At the ML-r2SCAN+rVV10 and HSE06 level, triclinic HgSe<sub>2</sub>S<sub>2</sub>O<sub>6</sub>F<sub>6</sub> in P-1 shows an electronic contribution to the dielectric constant of 2.6.
At the ML-r2SCAN+U and HSE06 level, MnAsF4 in I41/amd shows an electronic contribution to the dielectric constant of 3.0.
According to ML-hybrid DFT (HSE06), LaInS3 in Cmc21 has an electronic contribution to the dielectric constant of 5.8.
At the ML-hybrid DFT (HSE06) level, monoclinic SbMnHfO<sub>5</sub> in C2/c shows an electronic contribution to the dielectric constant of 4.4.
At the ML-hybrid DFT (HSE06) level, hexagonal Ba<sub>4</sub>CeTiNbBiO<sub>12</sub> in P6<sub>3</sub>/mmc shows an electronic contribution to the dielectric constant of 4.7.
According to ML-r2SCAN+U and HSE06, KNaCdCoO4 in P-1 has an electronic contribution to the dielectric constant of 3.6.
At the ML-r2SCAN+U and HSE06 level, orthorhombic Cu<sub>2</sub>SiO<sub>4</sub> in Pnma shows an electronic contribution to the dielectric constant of 3.5.
According to ML-r2SCAN+U and HSE06, hexagonal AcMg<sub>4</sub>Co<sub>4</sub>Cu<sub>3</sub>O<sub>18</sub> in P6<sub>3</sub> has an electronic contribution to the dielectric constant of 7.6.
At the ML-hybrid DFT (HSE06) level, monoclinic BaAlNbO<sub>5</sub> in C2/c shows an electronic contribution to the dielectric constant of 3.8.
According to ML-hybrid DFT (HSE06), KBa2TcO6 in P21/c has an electronic contribution to the dielectric constant of 4.4.
According to ML-DFT (r2SCAN), monoclinic potassium metavanadate in Cc has an electronic contribution to the dielectric constant of 3.5.
At the ML-DFT (r2SCAN) level, rhombohedral potassium metaborate in R-3c shows an electronic contribution to the dielectric constant of 2.3.